Machine-learning estimates, not calculations

- Os(10-10) [P63/mmc] on top of V3S(110) [I-42m]: ML-r²SCAN+rVV10 W_sep 5.2 J m-2
- Li(110) on CaZrO3(001) (orthorhombic perovskite structure): ML-r²SCAN+rVV10 (remark: this method failed a lab check: a work of adhesion's change between two substrates) W_sep 1.1 J m-2